Estimated by a model fitted to DFT

| Compound | Space group | System | Theory | Remark | Result |
|---|---|---|---|---|---|
| alpha-GaN | - | Al_Ga-W_Ga pair | ML-estimated HSE06 | shallow levels aren't counted | +1/0 ionization level above the VBM 2.9 eV |
| 3C-SiC | - | interstitial H atom as a nearest neighbour of the Se-on-Si substitution | ML-HSE06 | - | binding energy (positive if they attract) (Fermi level at the conduction band's bottom) 0.9 eV |
| alpha-Al2O3 | R-3c | Li atom occupying an Al site next to a Fe atom at an interstitial site | ML-estimated HSE06 | - | binding energy in the neutral charge state 8.08 eV |
| cubic Y2O3 | Ia-3 | Sn on Y's site next to interstitial C | ML-HSE06 | - | fixed-charge binding energy for Sn_Y(+1) + C_i(-1) → Sn_Y–C_i(0) 1.23 eV |
| monoclinic ZrO2 | - | substitutional Sr on the Zr site paired with the Ta_Zr substitutional defect at nearest-neighbour distance | estimated HSE06 | - | pair binding energy at total charge -2 0.13 eV |
| monoclinic HfO2 | P21/c | nearest-neighbour pair of a single Lu atom replacing Hf and Mg occupying one Hf site | ML-estimated HSE06 | shallow levels aren't counted | thermodynamic charge transition level (+2/+1) from the valence band 0.17 eV |
| monoclinic Ga2O3 | - | nearest-neighbor pair of a Ga_i interstitial and a Cr atom at an interstitial site | ML-predicted HSE06 | - | energy gain upon Cr_i(+1) + Ga_i(+3) → Cr_i–Ga_i(+4) -0.77 eV |
| wurtzite AlN | - | substitutional In on the Al site with B substituting for Al as its nearest neighbour | ML-predicted HSE06 | shallow levels aren't counted | ε(0/-2) above the valence band maximum 5.58 eV |
| bixbyite In2O3 | - | nearest-neighbor pair of a Mn interstitial and a F_i interstitial | ML-estimated HSE06 | - | complex binding energy with E_F at mid-gap 1.29 eV |
| Hf0.5Zr0.5O2 in hafnia's polar orthorhombic form, with Hf and Zr in alternate (001) planes | - | Li_Hf substitutional defect adjacent to a single B atom replacing Hf | surrogate HSE06 | - | binding energy of the neutral pair 1.48 eV |
| β-Si3N4 | - | strontium atom occupying a silicon site beside carbon replacing a silicon atom | surrogate HSE06 | - | neutral binding energy 1.98 eV |
| zinc-blende CdTe | F-43m | Ti on Cd's site next to interstitial C | ML-estimated HSE06 | shallow levels aren't counted | transition level above valence band (+2/+1) 0.76 eV |
| rhombohedral LaAlO3 | - | Mg_Al substitution paired with Mn on the Al site | surrogate HSE06 | shallow levels aren't counted | transition level for -2/-3 relative to the VBM 5.01 eV |
| C | Fd-3m | migration of interstitial Ti, diamond-cubic, charge +2 | surrogate HSE06 | - | energy barrier for diffusion (excluding formation) 2.1 eV |
| α-quartz SiO2 | P3221 | Be on Si's site next to Se on O's site | ML-HSE06 | shallow levels aren't counted | ε(-1/-2) referenced to the valence band edge 4.87 eV |
| zinc-blende GaAs | - | As on Ga's site next to interstitial Li | ML-estimated HSE06 | shallow levels aren't counted | transition level above valence band (+3/+2) 0.08 eV |